Estimated by a model fitted to DFT

1. α-gallium(III) nitride, Ga-site Al next to Ga-site Y: ML-estimated HSE06 E_bind for Al_Ga⁰ + Y_Ga⁰ ⇌ (Al_Ga–Y_Ga)⁰ (energy cost of separating the pair) 0.03 eV
2. bixbyite indium(III) oxide, missing O atom next to a Cl interstitial defect: ML-estimated HSE06 E_bind for v_O⁺ + Clᵢ⁺ ⇌ (v_O–Clᵢ)²⁺ (energy cost of separating the pair) 0.09 eV
3. monoclinic hafnia, Hf-site Fe next to a Li interstitial defect: surrogate HSE06 E_bind for Fe_Hf²⁻ + Liᵢ⁺ ⇌ (Fe_Hf–Liᵢ)⁻ (energy cost of separating the pair) 1.19 eV
4. 4H-silicon carbide, Si-site Be next to Si-site vanadium: ML-estimated HSE06 E_bind for Be_Si⁻ + vanadium_Si⁺ ⇌ (Be_Si–vanadium_Si)⁰ (energy cost of separating the pair) 0.72 eV